Estimates, from a fitted model

Columns: ML-estimated band gap [electron-volts]; ML-estimated bulk modulus B [gigapascals]; ML-estimated highest zone-centre phonon frequency [cm⁻¹]; ML-estimated elastic modulus E [GPa]; ML-estimated atomic volume [Å³]
EuV2YO8 is 3.2, 126, 914, 130, 13.68
Ga1.95Cu0.05O2.95 is 4.5, 187, 780, 216, 10.55
InBr0.9Cl2.1 is 4.4, 15.6, 297, 20.9, 27.9
Rb2ZrAg2O4 is 2.9, 47.1, 661, 49.4, 19.68
K3V2GeS11 is 1.7, 18.0, 531, 24.5, 24.7
GeSe0.2S0.8 is 1.5, 38.0, 308, 52, 21.0
SnH5I2N2CBr is 1.8, 10.2, 2905, 13.8, 19.79
Tl2Eu(HfSe3)2 is 1.0, 36.9, 217, 53, 27.6
Al0.05Ga0.95As is 1.5, 74, 333, 110, 22.7
Te0.7S0.3O2 is 3.7, 43.7, 1114, 55, 14.44
La0.06Y1.94Cu0.32Se3 is 1.6, 65, 248, 82, 24.2
RbFeAgF6 is 2.1, 31.2, 577, 31.1, 15.66
Na2Mg4B4O11 is 6.5, 92, 1373, 131, 9.82
Pb0.5Sr0.5S is 1.9, 51, 220, 74, 26.9
La8As2S15 is 2.4, 62, 364, 77, 24.3
C0.8Sn0.2Br4 is 3.0, 7.4, 942, 10.4, 32.8
V2N5 is 0.9, 102, 1139, 186, 10.31
K2Nb15O32 is 0.60, 157, 808, 176, 12.50
Ag2MnGeS4 is 2.3, 59, 395, 47.1, 22.0
Cu6AsS5Br is 1.5, 67, 380, 69, 17.98
Ge0.04TePb0.96 is 0.30, 41.0, 36.5, 60, 33.0
NaAl3Te5 is 2.4, 22.4, 369, 28.4, 31.0
RbZn2BSe3Br2 is 4.0, 17.5, 808, 23.8, 29.2
Li0.7K0.3MnC3N3 (space group R-3) is 2.9, 29.7, 2062, 38.9, 14.88
Sc0.64Ga0.36N is 2.6, 184, 685, 275, 11.36
YbFe0.94Co0.06O3 is 2.1, 177, 640, 209, 11.05
S5CoSb2.9B0.1 is 1.2, 33.1, 407, 46.4, 22.0
LiSc(ClO3)4 is 6.6, 20.3, 1145, 31.9, 14.14
SnH5CN2Cl3 is 3.4, 11.2, 3040, 14.9, 15.35
ZnHg3S4O12 is 3.9, 37.1, 1080, 40.8, 15.11
Nb0.08Ta1.92PtO6 is 2.4, 235, 882, 217, 11.79
In2SSe3 is 1.7, 31.3, 323, 41.1, 26.1